Learned estimates of DFT results for materials that may not exist (not calculations)

crystal	space group	theory	result
Sr2Sc3MgSi4	P-4m2	ML-r2SCAN meta-GGA	Im(ε) at 633 nm 15.0
Ca6AuN3Cl2	P-3m1	ML-r2SCAN meta-GGA	valence-band density-of-states effective mass 18.9 m₀
CeReAl4	Pbam	ML-r2SCAN meta-GGA	Debye-averaged speed of sound 3.78 km s⁻¹
Cu2AgHg3Pb3F18	P-1	ML-r2SCAN+U shifted to the HSE06 gap	optical absorption coefficient for vertical transitions at a wavelength of 589 nm 0.0 per μm